Surrogate-model predictions for possibly hypothetical materials.

* Ag$_{19}$Zn$_2$Ta$_6$La$_5$B$_3$ (Amm2): ML-r2SCAN intrinsic resistivity at 300 K 94 micro-ohm cm
* Al$_2$InSc (Cmcm): ML-r2SCAN intrinsic resistivity at 300 K 17.2 micro-ohm cm
* Ga$_5$IrSc$_6$ (Cmmm): ML-r2SCAN intrinsic resistivity at 300 K 51 micro-ohm cm
* Mg9Zn6In2Sn (Pmmm): ML-PBEsol intrinsic resistivity at 300 K 8.3 micro-ohm cm